# Surrogate-model predictions for real and hypothetical materials (not first-principles results)

We ran ML-r2SCAN+rVV10 with HSE06 band edges on R-3m Ti8C5(01-12) on Pnma CaTiO3(010) (remark: this method failed a lab check) and found that its Schottky barrier to the conduction band is 0.40 eV.

When the PtSn(10-11) (P6$_{3}$/mmc)/RbI(100) (Fm-3m) interface is calculated with ML-r2SCAN+rVV10 with HSE06 band edges (remark: this method failed a lab check), the Schottky barrier to the conduction band is 2.08 eV.